Approximate values from a learned model for real and hypothetical materials (not simulated directly):

According to ML-r²SCAN, KBa$_{2}$Nb$_{3}$O$_{9}$ [#164] has a ΔE$_{f}$ of -3.1 eV/atom.
According to ML-r2SCAN+rVV10, a LiPd (10$\bar{1}$1)/Sb$_{2}$Te$_{3}$ (0001) junction (remark: this method failed a lab check) has a work of separation of 1.2 J/m2.
According to ML-HSE06+SOC, the interface of GaAsSb (Sb fraction 0.5) with GaAsSb (Sb fraction 0.625) grown on In$_{0.25}$Al$_{0.75}$As(001) (remark: this method failed a lab check) has a valence band offset (GaAs$_{0.5}$Sb$_{0.5}$ relative to GaAs$_{0.375}$Sb$_{0.625}$) of -0.2 eV.
According to ML-HSE06+SOC, the interface of In$_{0.4375}$Ga$_{0.5625}$As$_{0.4375}$Sb$_{0.5625}$ with InAsSb (Sb fraction 0.125) grown on GaSb(001) (remark: this method failed a lab check) has a conduction band offset (InAs$_{0.875}$Sb$_{0.125}$ relative to In$_{0.4375}$Ga$_{0.5625}$As$_{0.4375}$Sb$_{0.5625}$) of -0.4 eV.
According to ML-HSE, Te on the In site in LiInTe$_{2}$ [#122] (remark: further charges may be stable) has a trap level E$_{t}$ − E$_{v}$ (0/-1) of 1.2 eV.
According to ML-r2SCAN+rVV10, the (100) surface of CsBaSb [Pnma] has a specific surface energy of 0.4 J/m2.
At the ML-r²SCAN level, the Ta$_{5}$B$_{6}$–F-terminated diamond (110) interface shows an interface energy per unit area of -2.4 J/m2.
At the ML-HSE level, the (001) surface plane of La$_{2}$CuO$_{4}$ [#139] (from the bulk band edges) shows an ionization potential of 6.7 eV.
At the ML-r²SCAN level, ZrCu3Ni6Pt2Se3O24 [C2/c] shows an electron effective mass of 8 m0.
According to ML-HSE06, on the structure from r2SCAN, ZrNb$_{3}$O$_{6}$ [#148] has an ε$_{∞}$ (HSE06) of 5.9.
At the ML-r2SCAN+rVV10 with HSE06 band edges level, NaBr (100) grown on Si (110) shows a valence band offset (NaBr relative to Si) of -2.7 eV.
At the ML-r2SCAN+rVV10 with HSE06 band edges level, Os (0001)/1L-ZrSe$_{2}$ (remark: this method failed a lab check) shows an electron injection barrier of 0.4 eV.
According to ML-r²SCAN, the (110) surface plane of NaPN$_{2}$ [#122] has an ionization potential of 5.5 eV.
At the ML-r2SCAN with HSE06 band edges level, NbAl3 on H-terminated diamond(110) (remark: this method failed a lab check) shows an electron injection barrier of 4.9 eV.
At the ML-r²SCAN level, the (100) surface plane of Nb$_{4}$B [#125] shows a specific surface energy of 2.7 J/m2.
According to ML-r²SCAN, a dilute Mn dopant in Zr [#194] has an impurity solution energy relative to its pure element of 0.4 eV.